Within ML-HSE06 hybrid DFT, a (11-20) slab of Br3H6O6Rb3Te (R-3c, no. 167) (from the bulk band edges) is found to have a valence band maximum below the vacuum level of 6.64 eV.

A (010) slab of cesium sodium tin fluoride CsNaSnF6 (Pbcn, no. 60) (from the bulk band edges) was studied in ML-r2SCAN meta-GGA, where its valence band maximum below the vacuum level equals 8.66 eV.

Within ML-r2SCAN+rVV10, a (011) slab of yttrium osmium bromide Y6OsBr10 (P-1, no. 2) (from the bulk band edges) is found to have a valence band maximum below the vacuum level of 3.99 eV.

A (110) slab of IrO6PtSb (P42nm, no. 102) (from the bulk band edges) was studied in ML-r2SCAN+U, where its valence band maximum below the vacuum level equals 6.43 eV.

A (0001) slab of lithium titanium technetium oxide Li2Ti2Tc2O9 (P-3c1, no. 165) (from the bulk band edges) was studied in ML-r2SCAN meta-GGA, where its valence band maximum below the vacuum level equals 4.86 eV.

The (11-20) surface of La3ZnAlS7 (P63) (from the bulk band edges) was studied in ML-r2SCAN meta-GGA, where its valence band maximum below the vacuum level equals 4.43 eV.

A (010) slab of CrMn2O7Te (Cm, no. 8) (from the bulk band edges) was studied in ML-r2SCAN+U, where its valence band maximum below the vacuum level equals 5.61 eV.

A (010) slab of Ca2F6OSn (Cc, no. 9) (from the bulk band edges) was studied in ML-HSE06 hybrid DFT, where its valence band maximum below the vacuum level equals 9.30 eV.

Within ML-r2SCAN meta-GGA, a (120) slab of ordered Hg0.5Zn0.5As (P42/m, no. 84) (from the bulk band edges) is found to have a valence band maximum below the vacuum level of 4.84 eV.

Within ML-r2SCAN meta-GGA, a (221) slab of sodium oxide Na2O (Pn-3m, no. 224) (from the bulk band edges) is found to have a valence band maximum below the vacuum level of 2.68 eV.

Within ML-HSE06 hybrid DFT, a (13-1) slab of Bi2O2Sr2Te3 (C2/m, no. 12) (from the bulk band edges) is found to have a valence band maximum below the vacuum level of 4.78 eV.

A (11-20) slab of GeInSe3 (R-3, no. 148) (from the bulk band edges) was studied in ML-HSE06 hybrid DFT, where its valence band maximum below the vacuum level equals 6.31 eV.